# Output of a DFT surrogate for possibly hypothetical materials

With ML-DFT-r2SCAN, we obtain for monoclinic La2Fe3Cu9 in No. 15 a plasma frequency along the direction where it is highest of 2.98 eV.
With ML-DFT-r2SCAN, we obtain for tetragonal CrPt6Zn in No. 123 a plasma frequency along the direction where it is highest of 4.67 eV.
Calculations on La3Ni2Ir4 in C2/m with ML-DFT-r2SCAN yield a plasma frequency along the direction where it is highest of 2.78 eV.
With ML-DFT-r2SCAN, we obtain for hexagonal Lu5InPb3 in No. 193 a plasma frequency along the direction where it is highest of 3.51 eV.
Calculations on tetragonal Hf5Ga2Ge in No. 140 with ML-DFT-r2SCAN yield a plasma frequency along the direction where it is highest of 2.71 eV.
Calculations on RuAuAl in P4/nmm with ML-DFT-r2SCAN yield a plasma frequency along the direction where it is highest of 5.54 eV.
Calculations on rhombohedral Tm2Fe17C3 in No. 166 with ML-DFT-r2SCAN yield a plasma frequency along the direction where it is highest of 2.47 eV.
With ML-DFT-r2SCAN, we obtain for tetragonal Hf2ScGa2 in No. 127 a plasma frequency along the direction where it is highest of 3.67 eV.
Calculations on rhombohedral Ba2Sr2Ag3 in No. 166 with ML-DFT-r2SCAN yield a plasma frequency along the direction where it is highest of 2.91 eV.
With ML-DFT-r2SCAN, we obtain for tetragonal VCrFeGe in No. 107 a plasma frequency along the direction where it is highest of 2.93 eV.
With ML-DFT-r2SCAN, we obtain for Os4Ir2O9 in P-3m1 a plasma frequency along the direction where it is highest of 4.03 eV.
With ML-DFT-r2SCAN, we obtain for tetragonal Mn3AlSn2Pt6 in No. 123 a plasma frequency along the direction where it is highest of 5.32 eV.
Calculations on tetragonal PtGaN in No. 129 with ML-DFT-r2SCAN yield a plasma frequency along the direction where it is highest of 5.12 eV.
With ML-DFT-r2SCAN, we obtain for Zr3Ni4As4 in Pm a plasma frequency along the direction where it is highest of 1.27 eV.
With ML-DFT-r2SCAN, we obtain for orthorhombic La4Ga10Fe3Ge3Rh4 in No. 63 a plasma frequency along the direction where it is highest of 2.04 eV.
With ML-DFT-r2SCAN, we obtain for orthorhombic Sr8Mg2H in No. 44 a plasma frequency along the direction where it is highest of 1.97 eV.
Calculations on Mn2RuZnN in P4/mmm with ML-DFT-r2SCAN yield a plasma frequency along the direction where it is highest of 3.50 eV.
Calculations on ScZrOs2 in P4/mmm with ML-DFT-r2SCAN yield a plasma frequency along the direction where it is highest of 6.62 eV.
With ML-DFT-r2SCAN, we obtain for orthorhombic W5ReSi12 in No. 19 a plasma frequency along the direction where it is highest of 2.54 eV.
With ML-DFT-r2SCAN, we obtain for Sr2NiCuN in P21/m a plasma frequency along the direction where it is highest of 3.93 eV.
Calculations on trigonal Pa8Ta4NiGe3 in No. 156 with ML-DFT-r2SCAN yield a plasma frequency along the direction where it is highest of 2.18 eV.
Calculations on Y8Ga2Bi in C2/m with ML-DFT-r2SCAN yield a plasma frequency along the direction where it is highest of 1.90 eV.
Calculations on tetragonal Sr2Si4Zn3Al in No. 115 with ML-DFT-r2SCAN yield a plasma frequency along the direction where it is highest of 5.97 eV.
Calculations on Ru3Nb2In3 in Immm with ML-DFT-r2SCAN yield a plasma frequency along the direction where it is highest of 3.73 eV.
With ML-DFT-r2SCAN, we obtain for monoclinic Pr2Si3GeMo3 in No. 14 a plasma frequency along the direction where it is highest of 2.11 eV.
Calculations on trigonal GeNb3Ga2C2 in No. 156 with ML-DFT-r2SCAN yield a plasma frequency along the direction where it is highest of 4.88 eV.
With ML-DFT-r2SCAN, we obtain for monoclinic Ag2Mn3Zn7 in No. 10 a plasma frequency along the direction where it is highest of 4.33 eV.
With ML-r2SCAN+rVV10, we obtain for ScTiTe4 in P2/m a plasma frequency along the direction where it is highest of 3.64 eV.
Calculations on Sc5MgPd4 in P4/mmm with ML-DFT-r2SCAN yield a plasma frequency along the direction where it is highest of 5.44 eV.
Calculations on tetragonal ScTiGa2 in No. 123 with ML-DFT-r2SCAN yield a plasma frequency along the direction where it is highest of 4.44 eV.
With ML-DFT-r2SCAN, we obtain for MoPd4Pt4 in I4/mmm a plasma frequency along the direction where it is highest of 4.93 eV.
Calculations on SrHfTiRh2 in I-4m2 with ML-DFT-r2SCAN yield a plasma frequency along the direction where it is highest of 3.09 eV.